Task: estimate the ML-r²SCAN result for the (101) surface plane of Fe₃O₁₅V₂W₂ (P4₂/mnm, tetragonal).
Answer: ionization potential (IP) 6.50 eV

Task: estimate the ML-r²SCAN result for the (001) surface plane of CaN₂Zr (P4/nmm, tetragonal).
Answer: ionization potential (IP) 3.17 eV

Task: estimate the ML-r²SCAN result for the (101) surface plane of Ga₂₄O₄₈Si₅Zr (P2/m, monoclinic).
Answer: ionization potential (IP) 8.03 eV

Q: What does ML-r2SCAN+rVV10 give for the (112) surface plane of BaTe₂ (barium ditelluride) (I4/mcm, tetragonal)?
A: The ionization potential (IP) is 4.02 eV.

Task: estimate the ML-r²SCAN result for the (111) surface plane of Gd₇NdO₂₀Ti₄ (Pbcn, orthorhombic) (remark: 4f levels left out).
Answer: ionization potential (IP) 5.94 eV

Task: estimate the ML-r²SCAN result for the (011̄6) surface plane of Al₈Bi₂GaInSb₈ (P3m1, trigonal).
Answer: ionization potential (IP) 4.87 eV

Task: estimate the ML-r²SCAN result for the (101̄0) surface plane of LaO₈P₂Y (P3̄m1, trigonal).
Answer: ionization potential (IP) 7.58 eV

Task: estimate the ML-r²SCAN result for the (10-1) surface of CuP2O6 (P-1).
Answer: ionization potential (IP) 7.79 eV

Task: estimate the ML-r²SCAN result for the (101̄) surface plane of Er₂IrRb₃S₆ (C2/m, monoclinic) (remark: 4f levels left out).
Answer: ionization potential (IP) 3.70 eV

Task: estimate the ML-r2SCAN+rVV10 result for the (100) surface plane of Bi₂OTe₂ (C2/m, monoclinic).
Answer: ionization potential (IP) 5.04 eV

Task: estimate the ML-r2SCAN+rVV10 result for the (101) surface plane of C₁₂H₁₀N₂S₂ (P2₁, monoclinic).
Answer: ionization potential (IP) 5.38 eV

Q: What does ML-r²SCAN give for the (011) surface plane of O₁₃Te₂Zn₁₁ (Immm, orthorhombic)?
A: The ionization potential (IP) is 5.03 eV.

Task: estimate the ML-r2SCAN+rVV10 result for the (100) surface plane of rocksalt calcium polonide.
Answer: ionization potential (IP) 4.67 eV

Q: What does ML-r²SCAN give for the (110) surface plane of Al₂GeMgN₄ (Cmc2₁, orthorhombic)?
A: The ionization potential (IP) is 5.36 eV.

Q: What does ML-r2SCAN+rVV10 give for the (110) surface plane of BS₆SbSe₃W₃ (C2/c, monoclinic)?
A: The ionization potential (IP) is 5.13 eV.

Q: What does ML-r²SCAN give for the (10-1) surface of Ca2MgWO6 (P21/c)?
A: The ionization potential (IP) is 6.37 eV.